Q: What does ML-r2SCAN+rVV10 give for the (10-10) surface of CsW3Te3 (P63/m)?
A: The work function is 2.69 eV.

Q: What does ML-r2SCAN+rVV10 give for cubic scandium oxide (100) deposited on trigonal gallium phosphate (10-10) (remark: this method failed a lab check)?
A: The work of separation per unit area is 1.46 J/m².

Task: estimate the ML-r2SCAN result for chrysoberyl-type Cr2BeO4.
Answer: electronic contribution to the dielectric constant from r2SCAN 4.95

Q: What does ML-HSE06 give for gallium-germanium-tellurium glass (5 at.% Ga, 25 at.% Ge and 70 at.% Te) (remark: a learned potential made the glass)?
A: The estimated gap without tail states is 1.25 eV.